Surrogate-model predictions (not first-principles results):

ML-DFT (r2SCAN) run on orthorhombic NbMnB2 [Pnma, #62], (0 1 1)-oriented surface finished: work function = 3.71 eV
ML-r2SCAN+rVV10 run on PtSi(101) on tetragonal GeO2(110) (remark: this method failed a lab check) finished: work of separation = 1.20 J/m²